{"compound": "Na4V2Fe4B4Pd13", "space_group": "#186", "method": "ML-DFT-r2SCAN", "density [g/cm³]": 7.94}